According to ML-DFT (r2SCAN), AlAu₂Cu₇Pd₂Sn₆ in P3m1, #156 has a speed of sound (transverse waves) of 1.89 km/s.

According to ML-DFT (r2SCAN), Ge₂La₅Se in P-62m, #189 has a speed of sound (transverse waves) of 2.06 km/s.

According to ML-DFT (r2SCAN), Sr3MoO6 in P21/c has a speed of sound (transverse waves) of 3.14 km/s.

At the ML-DFT (r2SCAN) level, MgCeTeO6 in P42nm shows a speed of sound (transverse waves) of 3.43 km/s.

At the ML-DFT (r2SCAN) level, Ca₂Ge₅ in C2/c, #15 shows a speed of sound (transverse waves) of 2.41 km/s.

According to ML-DFT (r2SCAN), Al₁₅PdZn₇ in Pmmm, #47 has a speed of sound (transverse waves) of 3.14 km/s.

At the ML-DFT (r2SCAN) level, Ga₃GeIn₂Rh₄ in P-4m2, #115 shows a speed of sound (transverse waves) of 1.93 km/s.

According to ML-DFT (r2SCAN), Sc4NiIr2 in R-3m has a speed of sound (transverse waves) of 2.46 km/s.

According to ML-DFT (r2SCAN), Ga₆Sc₅Zr₅ in Amm2, #38 has a speed of sound (transverse waves) of 3.30 km/s.

According to ML-DFT (r2SCAN), Ca₄P₇Re₈ in P2₁/m, #11 has a speed of sound (transverse waves) of 2.87 km/s.

At the ML-DFT (r2SCAN) level, Ni₄PdV₅ in P4/mmm, #123 shows a speed of sound (transverse waves) of 3.27 km/s.

According to ML-DFT (r2SCAN), Ge₁₇In₇Mn₇Zr₄₂ in C222₁, #20 has a speed of sound (transverse waves) of 3.01 km/s.

At the ML-DFT (r2SCAN) level, AlGaMo₁₂V₁₀ in Immm, #71 shows a speed of sound (transverse waves) of 2.91 km/s.

At the ML-DFT (r2SCAN) level, BeHgTe₂ in P4₂mc, #105 shows a speed of sound (transverse waves) of 1.82 km/s.

According to ML-r²SCAN+U, Mn₂O₅Y in P2, #3 has a speed of sound (transverse waves) of 4.00 km/s.

At the ML-r²SCAN+rVV10 level, As₄Sc₈Se₃ in C2/m, #12 shows a speed of sound (transverse waves) of 3.37 km/s.

At the ML-DFT (r2SCAN) level, Cu₅Hf in P6₃/mmc, #194 shows a speed of sound (transverse waves) of 2.35 km/s.

At the ML-r²SCAN+rVV10 level, La₂Sb₂Y in P4/mbm, #127 shows a speed of sound (transverse waves) of 2.35 km/s.

According to ML-DFT (r2SCAN), Cs₂Pt(H₂O₂)(CN)₄ in P-1, #2 has a speed of sound (transverse waves) of 1.34 km/s.

According to ML-DFT (r2SCAN), Ce3Ti2Fe10P10 in Immm has a speed of sound (transverse waves) of 3.58 km/s.

According to ML-r²SCAN+rVV10, Er6Si2Te3S in C2/m has a speed of sound (transverse waves) of 2.49 km/s.

At the ML-DFT (r2SCAN) level, SrZnTeO6 in P312 shows a speed of sound (transverse waves) of 2.85 km/s.

According to ML-DFT (r2SCAN), OPTa in Immm, #71 has a speed of sound (transverse waves) of 3.13 km/s.

According to ML-r²SCAN+U, Mo₂Na₂NiO₈ in P-3m1, #164 has a speed of sound (transverse waves) of 2.61 km/s.